Rough figures, taken from calculations and perturbed at random

formula; space group; system; theory; remark; result
monoclinic HfO2; -; one S atom in place of a host O atom next to Si at a site normally held by Hf; approximate HSE06; "some electrons of S_O–Si_Hf(-2) may be the host's own; some electrons of Si_Hf(-2) may be the host's own; a level of S_O–Si_Hf may be missing"; binding energy (positive if they attract) (S_O(0) + Si_Hf(-2) → S_O–Si_Hf(-2)) 0.93 eV
diamond cubic Si; Fd-3m; substitutional Bi on the Si site and N at a site normally held by Si on neighbouring sites; approximate HSE06; -; binding energy for all-neutral constituents 1.51 eV
α-Al2O3; -; Zn on the Al sublattice immediately neighbouring the C-on-O substitution; approximate HSE06; "C_O–Zn_Al(+3) has rearranged away from the named sites; C_O(+4) may not be converged"; defect-pair binding energy for C_O(+4) + Zn_Al(-1) → C_O–Zn_Al(+3) 3.08 eV